Machine-learning estimates, not calculations

cubic Li₃Sb(111) covered by cubic LaNi₂(111)
functional: surrogate r2SCAN+rVV10
remark: this method failed a lab check: work of separation
work of separation: 1.17 J/m²

cubic PbF₂(110) covered by cubic C(110)
functional: surrogate r2SCAN+rVV10
work of separation: 0.56 J/m²

orthorhombic Y₃TaO₇(010) covered by cubic ZrW₂(100)
functional: surrogate r2SCAN+rVV10
remark: this method failed a lab check: work of separation
work of separation: 1.91 J/m²

cubic InP(110) covered by orthorhombic Bi₂Al₄O₉(100)
functional: surrogate r2SCAN+rVV10
work of separation: 0.8 J/m²